Surrogate-model predictions

Be on Si's site next to Y on Si's site in beta-Si3N4 was studied in ML-predicted HSE06 (remark: shallow levels aren't counted), where its (-2/-3) level measured from the valence band maximum equals 2.77 eV. Within surrogate r2SCAN, In interstitial in charge state +1 in HfO2 (monoclinic) is found to have a rate-limiting migration barrier of 2.17 eV. Within ML-predicted DFT-HSE06, the complex formed by interstitial vanadium and a substitutional As atom in diamond cubic silicon (Fd-3m) is found to have a binding energy of the complex for Fermi level in the middle of the gap (positive = bound) of -0.24 eV. Within ML-HSE06, As occupying one O site next to F on the O sublattice in bixbyite In2O3 (remark: shallow levels aren't counted) is found to have a transition level above valence band (+6/+4) of 0.87 eV. Within ML-estimated HSE06, the Cl-on-C substitution and an interstitial Na atom on neighbouring sites in β-SiC is found to have a complex binding energy, Cl_C(+1) + Na_i(+1) → Cl_C–Na_i(+2) of 0.01 eV. Within ML-estimated HSE06, the Cl_N-Te_N complex in wurtzite AlN (P63mc) is found to have a charge-conserving binding energy for Cl_N(+2) + Te_N(+1) → Cl_N–Te_N(+3) of -0.74 eV. A complex of a single Cr interstitial and Zn on the Ga sublattice at nearest-neighbour separation in wurtzite GaN was studied in surrogate HSE06, where its binding energy (Fermi level at the valence band's top) equals 1.77 eV. Within ML-predicted r2SCAN, interstitial Ru carrying total charge +1 in zinc-blende CdTe is found to have a migration energy of 0.62 eV. A Ni interstitial beside B on the Si site in sinoite (Si2N2O) was studied in estimated HSE06, where its binding energy (positive if they attract) (Fermi level at the conduction band's bottom) equals -0.76 eV. Within ML-HSE06 hybrid DFT, interstitial Cr next to interstitial vanadium (V, which isn't a vacancy) in zinc-blende GaAs (F-43m) is found to have a complex binding energy for neutral pair from neutral constituents (energy cost of separating the pair) of 0.81 eV. Within estimated HSE06, Ca on W's site next to O on Se's site in 2H-WSe2 (P63/mmc) (remark: shallow levels aren't counted) is found to have a -2/-3 level, VBM-referenced of 1.2 eV. Diffusing Lu interstitials in charge state +1 in Al2O3 (R-3c) (corundum) was studied in ML-predicted r2SCAN, where its migration barrier equals 2.49 eV. Within ML-HSE06, a complex of Be on the Sn site and a Ti atom occupying a Sn site in rutile SnO2 (remark: shallow levels aren't counted) is found to have a +2/+1 charge-state transition energy above the VBM of 0.26 eV. Mn on La's site next to Y on La's site in hexagonal La2O3 was studied in ML-HSE06, where its neutral-state association energy equals 0.18 eV. N at an interstitial site immediately neighbouring a single Na atom replacing Ga in zinc-blende GaSb (F-43m) was studied in surrogate HSE06 (remark: shallow levels aren't counted), where its ε(0/-1) − E_V equals 0.04 eV. The P_Si-Pt_Si complex in zinc-blende SiGe (an ordered alloy) was studied in ML-predicted HSE06, where its binding energy for all-neutral constituents equals 0.91 eV. The P_B-Cu_i complex in c-BN was studied in estimated HSE06 (remark: shallow levels aren't counted), where its location of ε(+1/-1) above the valence band edge equals 4.96 eV. Li on Zr's site next to Sc on Zr's site in monoclinic ZrO2 (P21/c) was studied in ML-predicted HSE06, where its binding energy of the -1 complex equals 0.48 eV. A complex of arsenic substituting for oxygen and interstitial gallium in monoclinic Ga2O3 was studied in surrogate HSE06, where its pair binding energy at total charge +2 equals 2.02 eV. Within ML-estimated HSE06, C on O's site next to C on O's site in hexagonal GeO2 (remark: shallow levels aren't counted) is found to have an energy of the +1/0 transition above the valence band top of 2.82 eV. N at a site normally held by O as a nearest neighbour of the F interstitial in wurtzite ZnO was studied in surrogate HSE06, where its neutral complex dissociation energy equals 1.1 eV. Within ML-predicted r2SCAN, vacancy-assisted Ag on Ni sites (with V_Ni) in NiSi2 (fluorite-type) is found to have a hopping barrier for long-range diffusion of 3.12 eV. Within ML-predicted r2SCAN, Ta migration by the vacancy mechanism in ZnTe (F-43m) (zinc-blende, on Zn's site, paired with a vacancy of Zn, charge -2) is found to have a migration barrier of 1.6 eV. Within surrogate HSE06, the Cu_i defect as a nearest neighbour of the F_i defect in α-quartz SiO2 is found to have a binding energy associated with Cu_i(+1) + F_i(0) → Cu_i–F_i(+1) of 1.93 eV. A nearest-neighbor pair of a Ga_Hf substitution and an arsenic atom occupying a hafnium site in Hf0.5Zr0.5O2 in hafnia's polar orthorhombic form, with Hf and Zr in alternate (001) planes was studied in ML-HSE06 (remark: shallow levels aren't counted), where its energy of the +1/0 transition below the conduction band bottom equals 4.83 eV. Within surrogate HSE06, a pair made of an O monovacancy and a vanadium interstitial defect in cubic yttrium oxide (Ia-3, No. 206) (remark: shallow levels aren't counted) is found to have a transition level above valence band (+5/+4) of 1.59 eV. A complex of a V_O vacancy and an extra, interstitial Ni atom in rutile TiO2 (P42/mnm) was studied in surrogate HSE06 (remark: shallow levels aren't counted), where its transition level for +3/+2 relative to the VBM equals 2.5 eV. Sn_i [+2] in zinc-blende ZnS was studied in estimated r2SCAN, where its kinetic barrier to long-range diffusion equals 0.99 eV. Within ML-estimated HSE06, Sc on C's site next to interstitial C in diamond (remark: shallow levels aren't counted) is found to have a transition level above valence band (-1/-2) of 4.72 eV. Within surrogate HSE06, the Cd_Cu-Ga_Cu complex in cuprite Cu2O (remark: shallow levels aren't counted) is found to have a depth of the +1/0 level below the CBM of 0.47 eV. Within estimated HSE06, the S-on-F substitution in the first coordination shell of Na occupying one Ca site in fluorite CaF2 is found to have a binding energy (positive if they attract) (Na_Ca(-1) + S_F(-1) → Na_Ca–S_F(-2)) of -0.17 eV. Li at an interstitial site directly beside substitutional Nb on the Mo site in 2H-MoS2 (P63/mmc) was studied in ML-estimated HSE06, where its binding energy (positive if they attract) (Nb_Mo(-1) + Li_i(+1) → Nb_Mo–Li_i(0)) equals 0.37 eV.